formula & symmetry & system & functional & remark & result \\
\hline
KCl(001) with an Ir(001) overlayer & - & - & ML-r²SCAN+rVV10 & this method failed a lab check & reversible work per unit area to separate the interface into two free surfaces 0.5 J m⁻² \\
KNaNpBr6 & P-31c & - & ML-r²SCAN+rVV10 & - & electron effective mass m* 39 mₑ \\
cubic rubidium nickel trifluoride & Pm$\bar{3}$m, cubic & - & ML-r²SCAN+U & - & modulus of rigidity (G) 46 GPa \\
YbGeF7 & P21 & Ge and F on each other's sites, charge: 0 & ML-r²SCAN+rVV10 & - & antisite pair formation energy (nearby sites) 5.7 eV \\
Fm$\bar{3}$m LaSb(100)/Fm$\bar{3}$m CdO(100), fit 2 & - & - & ML-r²SCAN+rVV10 & this method failed a lab check & work per unit area to separate the interface into two free surfaces 1.0 J m⁻² \\
tetragonal Ta$_3$Ru$_2$ & P4/mmm, tetragonal & - & ML-r²SCAN & - & free-carrier plasma frequency 4.7 eV \\
In5CoBiMoSe5 & P3m1 & - & ML-r²SCAN+rVV10 & - & modulus of rigidity (G) 18 GPa \\
(0001)-oriented rhombohedral Mg$_3$Ga$_2$Se$_6$ surface & R$\bar{3}$m, rhombohedral & - & ML-r²SCAN+rVV10 & - & ionisation energy 5.2 eV \\
monoclinic silver fluorophosphate & C2/c, monoclinic & missing F atom (v$_{F}$) & ML-HSE06 & further charges may be stable & (+1/0) CTL above the VBM 1.7 eV \\
monoclinic MgCrRh$_6$ & P2$_1$/c, monoclinic & - & ML-r²SCAN & - & heat of formation -0.2 eV/atom \\
Al$_2$SiO$_5$(001) with a Cu$_3$Au(111) overlayer & - & - & ML-r²SCAN+rVV10 with HSE06 band edges & - & E$_c$ − E$_F$ at the interface 3.8 eV \\
monoclinic C$_4$H$_{10}$Au$_2$CsN & P2$_1$/c, monoclinic & - & ML-r²SCAN+rVV10 & - & heat of formation -0.2 eV/atom \\